Predictions of a model fitted to DFT

Al₃BN₄ (space group No. 31), substitutional titanium on the nitrogen site by ML-r2SCAN with HSE06 band edges (remark: further charges may be stable) => (0/−1) charge transition level above the VBM 3.96 eV
GeSb₂Te₄(0001) (R3̄m) grown on Na₂PtO₂(001) (Immm) by ML-r2SCAN+rVV10 (remark: this method failed a lab check) => work per unit area to separate the interface into two free surfaces 0.42 J m⁻²
amorphous Si57Sr37P6 oxide by ML-r2SCAN+rVV10 (remark: a learned potential made the glass) => energy of formation from the elements -3.12 eV/atom
La0.5Bi0.5Al0.75Sc0.25O3/LaScO3 on Ba0.5Sr0.5ZrO3(001) by an ML model of a dielectric-dependent hybrid with spin–orbit coupling (remark: this method failed a lab check) => valence-band offset (La₀.₅Bi₀.₅Al₀.₇₅Sc₀.₂₅O₃ minus LaScO₃) 0.32 eV